Neural-network predictions (not first-principles results).

Crystal; Space group; Method; Phonon-limited resistivity at 300 K [μΩ cm]
V2MoB2; P4/mbm, no. 127; ML-r²SCAN; 15.5
PrRuSn; P-62m, no. 189; ML-r²SCAN; 130
Ca7TiPd4N2; P2_1/m, no. 11; ML-r²SCAN; 42.0
Re3B; R-3c; ML-r²SCAN; 75
Ti6Ir3W4; P4/mmm, no. 123; ML-PBEsol+SOC; 17.9
NaAlGe; P4/nmm; ML-PBEsol+SOC; 83
HfRhSi2; Cmcm, no. 63; ML-r²SCAN; 31.0
CdPd3O4; Pm-3n, no. 223; ML-PBEsol; 25.4
La7Mn3; P6_3mc, no. 186; ML-r²SCAN; 329
Zr2CoBN; Pnma, no. 62; ML-r²SCAN; 64
Y3Hf4CuAg4; I4/mcm; ML-r²SCAN; 74
Zr12Re3MoN16; P-6m2, no. 187; ML-r²SCAN; 61
Ca8GaAl2; C2/m, no. 12; ML-r²SCAN; 82
molybdenum mononitride; P6_3/mmc, no. 194; ML-PBEsol; 15.3
Ru2MnBi; Fm-3m, no. 225; ML-PBEsol; 42.3
Mn3FeN3; R-3m, no. 166; ML-r²SCAN; 71